Estimated by a model fitted to DFT

Formula	Functional	Remark	Work of separation [J/m2]
Im3̄m Cr(100) on a P6₃/mmc Ru(101̄1) substrate	surrogate r2SCAN+rVV10	-	4.63
Fm3̄m NiSi₂(111) on a P3̄1c Ti₃O(0001) substrate	surrogate r2SCAN+rVV10	-	3.92
CoSi₂(110) (fluorite structure) with a Ta(110) overlayer	surrogate r2SCAN+rVV10	this method has passed no lab check, and failed one on pairs that react	4.44
P6/mmm SrPd5(11-21) on P212121 ZnO2H2(001)	surrogate r2SCAN+rVV10	this method failed a lab check: work of separation	1.39
I4₁/a SrZnF₄(001) on a Pm3̄m Mg₃NF₃(100) substrate	surrogate r2SCAN+rVV10	-	0.89
C2/m TaAs2(20-1) on I4/mcm TiSb2(101)	surrogate r2SCAN+rVV10	-	1.77
Pmmn TaNi3(001) on Fm-3m SrO(100)	surrogate r2SCAN+rVV10	this method failed a lab check: work of separation	1
P6₃/mmc Ti₂GaN(0001) on a Pnma PtSi(100) substrate	surrogate r2SCAN+rVV10	-	4.45
P6/mmm VB₂(101̄2) on an I4/mcm Hf₂Ge(211) substrate	surrogate r2SCAN+rVV10	-	4.21
Fm-3m TbTe(100) on I4/mcm CuAl2(110)	surrogate r2SCAN+rVV10	-	1.24
P6/mmm AlB2(10-12) on Cmcm SnSe(111)	surrogate r2SCAN+rVV10	this method failed a lab check: work of separation	1.05
Fdd2 PtF₄(110) on a Pnna SnWO₄(010) substrate	surrogate r2SCAN+rVV10	-	0.87
Pm3̄m TiRu(110) on a R3̄m Sb(0001) substrate	surrogate r2SCAN+rVV10	-	2.2
Pm3̄m ThRh₃(111) on a Pm3̄m ZrRh₃(111) substrate	surrogate r2SCAN+rVV10	-	4.49
Pm-3m NbO(100) on Pm-3m TbZn(110)	surrogate r2SCAN+rVV10	-	2.79
P6₃/mmc NbSe₂(0001) on an I4̄2d AgAlSe₂(101) substrate	surrogate r2SCAN+rVV10	this method failed a lab check: work of separation	0.33
P6₃/mmc Ti₃AlC₂(0001) on a P6₃/mmc BN(0001) substrate	surrogate r2SCAN+rVV10	this method failed a lab check: work of separation	1.16
R3̄m PtTe(0001) on a Fm3̄m Rb₂PtCl₆(110) substrate	surrogate r2SCAN+rVV10	this method failed a lab check: work of separation	0.22
Fm-3m ScS(100) on P4/mmm PdHg(110)	surrogate r2SCAN+rVV10	-	1.36
P4/mbm Mo₃B₂(110) on a P4/nmm NdOBr(001) substrate	surrogate r2SCAN+rVV10	this method failed a lab check: work of separation	0.58
P4/mmm TaRu(111) on a Cmc2₁ Ag₅SbS₄(010) substrate	surrogate r2SCAN+rVV10	this method failed a lab check: work of separation	2.93
Pnnm Bi₂O₂S(021) on an I4/mmm Dy₂O₂Te(102) substrate	surrogate r2SCAN+rVV10	-	1.2
R3m InSe(0001) on an I4₁/amd ThCl₄(101) substrate	surrogate r2SCAN+rVV10	-	0.17
F-43m CdS(100) on I-42d CdSnP2(100)	surrogate r2SCAN+rVV10	-	1.76